Surrogate-model predictions

formula & symmetry & case & theory & remark & result \\
\hline
rock-salt MgO & - & nearest-neighbor pair of In substituting for Mg and In in place of one Mg atom & ML-predicted HSE06 & shallow levels aren't counted & 0/-1 level below the conduction band minimum 0.07 eV \\
β-Ga2O3 & - & Cd_Ga substitution paired with a copper interstitial & ML-HSE06 & shallow levels aren't counted & transition level below conduction band (+1/0) 1.86 eV \\
hafnon, HfSiO4 & - & first-neighbour pair formed by the V_Hf defect and an empty O lattice site & estimated HSE06 & shallow levels aren't counted & distance of the 0/-2 level below the conduction band 5.46 eV \\
c-BN & - & complex of substitutional Na on the B sublattice and a Fe_i interstitial & ML-HSE06 & shallow levels aren't counted & ε(+1/0) measured down from the conduction band edge 4.68 eV \\
monoclinic ZrO2 & - & Na on Zr's site next to a vacancy of Zr & ML-estimated HSE06 & shallow levels aren't counted & energy of the -5/-7 transition below the conduction band bottom 2.42 eV \\
β-Si3N4 & P63/m & Mn interstitial paired with an O_i interstitial & ML-estimated HSE06 & shallow levels aren't counted & transition level below conduction band (-1/-2) 1.11 eV \\
monoclinic HfO2 & - & Al on the Hf site paired with an As_Hf substitution & ML-estimated HSE06 & shallow levels aren't counted & depth of the -2/-4 level below the CBM 0.71 eV \\
wurtzite AlN & - & Nb on the Al sublattice in the first coordination shell of one N atom in an interstitial position & ML-HSE06 & shallow levels aren't counted & depth of the -2/-3 level below the CBM 0.28 eV \\
diamond cubic Si & Fd-3m & B_Si substitutional defect directly beside Ag at a site normally held by Si & ML-predicted HSE06 & shallow levels aren't counted & distance of the +1/0 level below the conduction band 1.06 eV \\
HfZrO4 & Pc & As on O's site next to W on Hf's site, an ordered alloy & ML-HSE06 & shallow levels aren't counted & transition level below conduction band (0/-1) 1.72 eV \\
wurtzite GaN & - & vacancy on the N sublattice next to Y occupying one Ga site & ML-estimated HSE06 & shallow levels aren't counted & 0/-1 thermodynamic level below the CBM 0.1 eV \\
wurtzite ZnO & - & substitutional As on the O sublattice next to interstitial Zn & ML-predicted HSE06 & shallow levels aren't counted & ε(+3/+2) measured down from the conduction band edge 2.51 eV \\
sapphire (Al2O3) & - & F_O-Sn_Al pair & ML-estimated HSE06 & shallow levels aren't counted & E_C − ε(-2/-4) 0.09 eV \\
bixbyite In2O3 & Ia-3 & W_In substitutional defect in the first coordination shell of the Ti_In substitutional defect & ML-predicted HSE06 & shallow levels aren't counted & +4/+3 level below the conduction band minimum 0.23 eV \\
4H-SiC & - & Mg on Si's site next to Sn on C's site & estimated HSE06 & shallow levels aren't counted & distance of the +1/0 level below the conduction band 2.48 eV \\
In0.5Ga0.5As, with In and Ga in alternate (001) planes (the real alloy is mostly random) & - & complex of copper in place of one indium atom and magnesium replacing an indium atom & ML-estimated HSE06 & shallow levels aren't counted & 0/-1 transition level relative to the CBM (downward) 0.56 eV \\
fluorite CaF2 & - & complex of tin substituting for calcium and an extra, interstitial hydrogen atom & ML-estimated HSE06 & shallow levels aren't counted & depth of the -1/-3 level below the CBM 0.56 eV \\
zinc-blende InP & - & As replacing an In atom paired with N in place of one P atom & ML-HSE06 & shallow levels aren't counted & distance of the +1/0 level below the conduction band 0.78 eV \\
ceria (CeO2) & Fm-3m & interstitial Cl next to interstitial vanadium (V, which isn't a vacancy) & estimated HSE06 & shallow levels aren't counted & transition level (+5/+4) below Ec 2.48 eV \\
cubic GaAs & - & Se_As-Ti_Ga pair & ML-estimated HSE06 & shallow levels aren't counted & charge transition level (+2/+1) below the conduction band minimum 1.2 eV \\
α-quartz SiO2 & - & complex of tellurium on the oxygen site and a potassium atom at an interstitial site & ML-estimated HSE06 & shallow levels aren't counted & transition level below conduction band (+1/-1) 1.72 eV \\
rhombohedral LaAlO3 & R-3c & 1NN complex of one Co atom in an interstitial position with a single W atom replacing La & estimated HSE06 & shallow levels aren't counted & +1/0 transition level relative to the CBM (downward) 1.34 eV \\
tetragonal SrTiO3 & - & nearest-neighbour pair of Re at a site normally held by Ti and Be at a site normally held by Sr & ML-predicted HSE06 & shallow levels aren't counted & distance of the +2/+1 level below the conduction band 0.79 eV \\
rutile GeO2 & - & Mn_i-Ni_i complex & surrogate HSE06 & shallow levels aren't counted & +1/0 level below the conduction band minimum 0.46 eV \\